Estimates from a network trained on simulations (not calculations):

Compound & Symmetry & System & Functional & Remark & Result \\
\hline
cubic ZrN (100) contact to hexagonal WSe2 (0001) & - & - & ML-r2SCAN+rVV10 with HSE06 band edges & this method failed a lab check & electron barrier height 0.33 eV \\
Cs4Rb2Np3Sc6Te18 & P63mc & - & ML-hybrid DFT (HSE06) & - & clamped-ion dielectric permittivity ε(∞) 7.03 \\
Sr6YAl(BO3)6 & R-3 & (01-12)-oriented surface, from the bulk band edges & ML-hybrid DFT (HSE06) & - & IP 6.98 eV \\
MnRuSb2 & Pnnm & (110)-oriented surface & ML-DFT (r2SCAN) & - & work function φ 4.63 eV \\
Zr3Ir on diamond(110) & - & - & ML-r2SCAN with HSE06 band edges & this method failed a lab check & electron barrier height 4.31 eV \\
BeInAsSe & R3m & V(Se) center, in the growth environment that most promotes this defect & ML-r2SCAN+rVV10 with HSE06 band edges & further charges may be stable & defect formation energy at mid-gap 1.47 eV \\
AlCoO3 & P-1 & - & ML-r2SCAN+U & - & hole eff. mass 4.3 m_0 \\
olivine-type Mg2GeSe4 & - & N(Se) center & ML-r2SCAN with HSE06 band edges & further charges may be stable & (0/-) thermodynamic transition level above the valence band edge 0.43 eV \\
Au5InSi & P4/mmm & (101)-oriented surface & ML-DFT (r2SCAN) & - & surface energy γ 0.77 J m⁻² \\
Hf2AlGe & Amm2 & (010) surface & ML-DFT (r2SCAN) & - & work function φ 4.39 eV \\
zinc metal & P63/mmc & single manganese impurity atom & ML-DFT (r2SCAN) & - & E_sol relative to the pure solute element 0.14 eV \\
C2/m Zn2V2O7(021) on F-43m CdTe(110) & - & - & ML-r2SCAN+rVV10 with HSE06 band edges & - & valence band offset (Zn2V2O7 relative to CdTe) -2.81 eV \\